Surrogate-model predictions

According to ML-estimated r2SCAN+rVV10, P6$_{3}$/mmc Ru(10$\bar{1}$1) with an I4/mmm ZrAl$_{3}$(001) overlayer has an interface separation energy of 4.98 J m-2. According to ML-estimated r2SCAN+rVV10, Fm$\bar{3}$m Ar(111) with an I4/mcm Mo$_{2}$B(101) overlayer (remark: this method failed a lab check: work of separation) has an interface separation energy of 0.22 J m-2. At the ML-estimated r2SCAN+rVV10 level, Cmcm Fe$_{3}$Al$_{2}$Si$_{4}$(001) with a Fm$\bar{3}$m Al(100) overlayer shows an interface separation energy of 2.95 J m-2. At the ML-estimated r2SCAN+rVV10 level, Fm$\bar{3}$m Rh(111) with a Pm$\bar{3}$m RuAl(100) overlayer shows an interface separation energy of 4.87 J m-2.